Estimates, from a fitted model

compound | ML-estimated total thermal conductivity [W/(m K)]
bismuth niobium oxide Bi₃NbO₇, 0.88
scandium iodide, 1.24
rubidium mercury fluoride Rb₄HgF₆, 0.90
lanthanum bismuth oxide LaBiO₃, 1.42
Tl₃AsO₃, 0.77
ytterbium ruthenium lead oxide YbRu₄Pb₃O₁₂, 2.34
ZnLi₄Sb₂S₆ (P2₁/c, no. 14), 0.91
Sr₄ErB₃O₁₀ (Cm, no. 8), 1.59
Cs₃Bi₁.₃₉Sb₀.₆₁Br₉, 0.236
niobium platinum sulfide Nb₂PtS₆ (C2/m, no. 12), 13.7
Zr₀.₉₉C₀.₀₁Br₂.₈₇, 1.66
Pb0.5Sr0.5Ti0.99Mn0.01O3, 2.71
PdP3 (Im-3), 9.5
hafnium zirconium boride Hf₀.₀₅₄₅Zr₀.₈₅₄₅B₂, 101
Ho2Ti2S7, 0.93
Nb3GeS4.8Se1.2, 3.28
iron germanide FeGe₃, 6.9
Sb₂Rh₃Se₂, 4.29
Hg₀.₂₅Si₀.₁Ge₀.₉S₂ (C2/m, no. 12), 1.06
cadmium beryllium selenide Cd₀.₉₉Be₀.₀₁Se, 5.3
holmium erbium oxide HoEr₂O₄, 3.97
YBe2AgC2, 12.6
ZnSnP₀.₄₃As₁.₅₇, 2.74
LuAlGe₂O₇, 5.0